KRbAgP [Cmcm, no. 63], temperature: 300 K | ML-r²SCAN+rVV10 | median speed (heat carriers) 1.70 km/s
Zr3InGe7O21 [C2/c, no. 15], substitutional manganese on the zirconium site | ML-HSE06 (remark: further charges may be stable) | transition level below conduction band (0/-1) 1.54 eV
CsCa3P2H [Pnma, no. 62] | ML-r²SCAN+SOC | valence spin splitting coefficient α 0.0000 eV Å
LaYRhAl4Si2 [P4/nmm] | ML-r²SCAN | permittivity at 633 nm (ε1) 5.5